Approximate values: calculated results with some random noise added.

Within the approximate r²SCAN+rVV10 with HSE06 band edges approximation, the valence band offset Ev(HfZrO4) − Ev(BaSe) for the monoclinic HfZrO4(001) [ferroelectric hafnia (100)]/cubic BaSe(100) heterointerface takes the value about -1.96 eV.
Method: approximate r²SCAN with HSE06 band edges; property: Ec − EF at the interface; structure: a NiGe/InAlAs2(001) stack (remark: this method failed a lab check: a barrier's change between two contacts on one III–V crystal; this method failed a lab check: a barrier's change between two nitrides or other such compounds on Si or Ge); value: 0.65 eV.
For Ga- or In-site Ge at the In0.5Ga0.5As-on-InP(001) interface (1.43×10¹⁴ cm⁻²), the approximate HSE06 solute energy relative to the main interface site (substituted for In, second atomic layer on the In0.5Ga0.5As side) is about -0.05 eV.
Our approximate r2SCAN estimate of the segregation energy at the most favourable site for Br in Cu at 750 K is about -1.22 eV.
Our approximate HSE06+SOC estimate of the conduction band offset Ec(ZnTe) − Ec(CdSe) for the CdSe/ZnTe heterojunction, (001) orientation, at the in-plane lattice constant of GaSb is 1.48 eV.
